Task: estimate the ML-r2SCAN+rVV10 result for V_Ir⁰ in iridium(IV) selenide (IrSe2) (Pnma) (iridium-rich environment).
Answer: E_f 2.35 eV

Task: estimate the ML-r²SCAN result for V_W⁰ in NbW4Cr intermetallic (P4/mmm) (tungsten-rich environment).
Answer: E_f 3.38 eV

Q: What does ML-r²SCAN give for a neutral S vacancy in Cu2BeSiS4 (Pmn21) (S-rich)?
A: The E_f is 3.03 eV.

Task: estimate the ML-r²SCAN result for V_Ag⁰ in AgScGeO4 (I-4) (silver-rich environment).
Answer: E_f 1.35 eV